Surrogate-model predictions

ML-predicted r²SCAN+rVV10 gives a Pb(111) coating on CoSi₂(111) (fluorite type) (remark: this method has passed no lab check, and failed one on pairs that react) a work of separation of 1.71 J/m².

ML-predicted r²SCAN+rVV10 predicts that P6₃/mmc NbSe₂(0001)/P6₃/m Ba₄Ta₂O₉(0001) (remark: this method failed a lab check: work of separation) has a work of separation of 0.41 J/m².

ML-predicted r²SCAN+rVV10 predicts that Fm-3m VN(100) on Pm-3m Sc3InN(100) has a work of separation of 2.62 J/m².

ML-predicted r²SCAN+rVV10 gives P6̄m2 WC(112̄0)/P6₃/mmc Sm(0001) a work of separation of 3.62 J/m².

ML-predicted r²SCAN+rVV10 gives P6̄m2 WC(101̄0)/P6/mmm YbSi₂(112̄1) a work of separation of 3.04 J/m².

ML-predicted r²SCAN+rVV10 gives Fm3̄m Rb₂O(111)/Fm3̄m Rb₂PbCl₆(111) a work of separation of 0.88 J/m².

ML-predicted r²SCAN+rVV10 predicts that Cmcm YGe(001) on I41/amd LuPO4(110) (remark: this method failed a lab check: work of separation) has a work of separation of 0.86 J/m².

ML-predicted r²SCAN+rVV10 predicts that I4/mcm W5Si3(100) on I4/mmm ZrH2(112) has a work of separation of 2.37 J/m².

ML-predicted r²SCAN+rVV10 predicts that P63/mmc Er(0001) on Pm-3m TbZn(110) has a work of separation of 2.37 J/m².

ML-predicted r²SCAN+rVV10 predicts that P63/mmc Be(0001) on F-43m InSb(100) (remark: this method failed a lab check: work of separation) has a work of separation of 0.96 J/m².

ML-predicted r²SCAN+rVV10 gives P6₃/mmc WB₂(0001)/P3̄m1 Li₂CeN₂(0001) (remark: this method failed a lab check: work of separation) a work of separation of 1.25 J/m².

ML-predicted r²SCAN+rVV10 predicts that Pnma Co2Si(100) on P63/mmc Tc(0001) has a work of separation of 4.93 J/m².

ML-predicted r²SCAN+rVV10 gives R3̄m RbSmS₂(112̄0)/Fm3̄m RbF(100) a work of separation of 0.45 J/m².

ML-predicted r²SCAN+rVV10 gives P6/mmm AlB₂(101̄1)/P2/c ZnWO₄(110) (remark: this method failed a lab check: work of separation) a work of separation of 1.43 J/m².

ML-predicted r²SCAN+rVV10 predicts that Pnma SrRuO3(100) on P63/mmc La(0001) has a work of separation of 3.86 J/m².

ML-predicted r²SCAN+rVV10 predicts that I4/mmm ZrH₂(101)/P4₂/mnm MgH₂(101) (remark: this method failed a lab check: work of separation) has a work of separation of 1.43 J/m².

ML-predicted r²SCAN+rVV10 gives Fm3̄m Cu(111)/Pm3̄m NiAl(111) a work of separation of 3.35 J/m².

ML-predicted r²SCAN+rVV10 gives P6/mmm NbB2(0001) on P6/mmm YB2(10-11) a work of separation of 3.65 J/m².

ML-predicted r²SCAN+rVV10 gives P4/nmm ThOSe(001)/Pm3̄m SrTiO₃(100) a work of separation of 0.63 J/m².

ML-predicted r²SCAN+rVV10 gives Im3̄m Cr(100)/P4₂/mnm SnO₂(101) (remark: this method failed a lab check: work of separation) a work of separation of 4.5 J/m².

ML-predicted r²SCAN+rVV10 gives P4/mmm CuAu(101)/F4̄3m GaN(100) (remark: this method failed a lab check: work of separation) a work of separation of 2.93 J/m².

ML-predicted r²SCAN+rVV10 predicts that I4/mcm Ta₅Si₃(110)/Fm3̄m Rb₂PbCl₆(110) (remark: this method failed a lab check: work of separation) has a work of separation of 2.31 J/m².

ML-predicted r²SCAN+rVV10 predicts that P4/mbm V₃B₂(201)/P31c Ge₃N₄(101̄0) (remark: this method failed a lab check: work of separation) has a work of separation of 2.98 J/m².

ML-predicted r²SCAN+rVV10 gives Fm3̄m PtSn₂(111)/I4/mmm OsAl₂(110) (remark: this method failed a lab check: work of separation) a work of separation of 2.21 J/m².

ML-predicted r²SCAN+rVV10 predicts that P6/mmm La₁₀Si₈O₃(101̄0)/Pm3̄m TaIr₃(111) has a work of separation of 3.34 J/m².

ML-predicted r²SCAN+rVV10 predicts that I4/mcm Hf2Si(211) on P63/mmc Ti(0001) has a work of separation of 4.25 J/m².

ML-predicted r²SCAN+rVV10 predicts that Ta(110) on Mo2C(110) (ζ-Fe2N structure) (remark: this method has passed no lab check, and failed one on pairs that react) has a work of separation of 4.7 J/m².

ML-predicted r²SCAN+rVV10 gives P-3m1 Ti2O(01-11) on Fd-3m LuRh2(110) a work of separation of 3.7 J/m².

ML-predicted r²SCAN+rVV10 gives Im3̄m V(110)/Cmcm ScSi(001) a work of separation of 3.45 J/m².

ML-predicted r²SCAN+rVV10 gives P6₃/m Nb₃Se₄(101̄0)/P6₃/mmc Be(0001) a work of separation of 1.56 J/m².

ML-predicted r²SCAN+rVV10 gives Fm-3m NbN(100) on I-42m Cu2CdSiTe4(001) (remark: this method failed a lab check: work of separation) a work of separation of 1.01 J/m².

ML-predicted r²SCAN+rVV10 gives Pm3̄m LaPb₃(110)/P4/mmm FePd(001) a work of separation of 2.23 J/m².